Machine-learning estimates, not calculations

Formula & Space group & System & Theory & Remark & Result \\
\hline
beta-Ga2O3 & - & Sn in place of one Ga atom paired with interstitial Co & ML-estimated HSE06 & shallow levels aren't counted & depth of the +2/0 level below the CBM 0.05 eV \\
diamond cubic Si & Fd-3m & Co_i interstitial beside Ag replacing a Si atom & ML-HSE06 & shallow levels aren't counted & transition level below conduction band (0/-1) 0.34 eV \\
zinc-blende GaP & - & Re on Ga's site next to Sc on Ga's site & ML-HSE06 & shallow levels aren't counted & depth of the 0/-1 level below the CBM 0.35 eV \\
monoclinic ZrO2 & - & nearest-neighbor pair of a Fe atom at an interstitial site and Hf substituting for Zr & ML-predicted HSE06 & shallow levels aren't counted & transition level below conduction band (0/-1) 0.19 eV \\
zinc-blende GaAs & F-43m & I on As's site next to a vacancy of As & ML-estimated HSE06 & shallow levels aren't counted & transition level below conduction band (+3/+1) 1.15 eV \\
cubic BN & - & Co_i interstitial beside a La_B substitution & estimated HSE06 & shallow levels aren't counted & ε(0/-1) measured down from the conduction band edge 0.77 eV \\
monoclinic HfO2 & - & one Br atom in place of a host O atom paired with the Y-on-Hf substitution at nearest-neighbour distance & ML-HSE06 & shallow levels aren't counted & distance of the 0/-1 level below the conduction band 0.33 eV \\
α-Al2O3 & - & Ga on O's site next to interstitial Li & estimated HSE06 & shallow levels aren't counted & E_C − ε(+2/+1) 4.94 eV \\
bulk 2H-WSe2 & - & C_i interstitial next to interstitial oxygen & surrogate HSE06 & shallow levels aren't counted & distance of the +2/0 level below the conduction band 1.04 eV \\
SiGe, ordered as zinc blende (the real alloy is random) & - & As_Ge substitutional defect immediately neighbouring one F atom in place of a host Ge atom & ML-predicted HSE06 & shallow levels aren't counted & transition level below conduction band (0/-1) 0.09 eV \\
wurtzite AlN & - & 1NN complex of Sn occupying one Al site with one Ti atom in place of a host Al atom & ML-predicted HSE06 & shallow levels aren't counted & CBM-referenced depth of ε(+2/+1) 2.66 eV \\
HfZrO4 & Pc & Cu at a Hf site next to In replacing a Hf atom, an ordered alloy & ML-HSE06 & shallow levels aren't counted & charge transition level (-3/-4) below the conduction band minimum 2.51 eV \\
hexagonal La2O3 & - & first-neighbour pair formed by Cl substituting for O and the V_La defect & ML-HSE06 & shallow levels aren't counted & CBM-referenced depth of ε(+2/0) 4.28 eV \\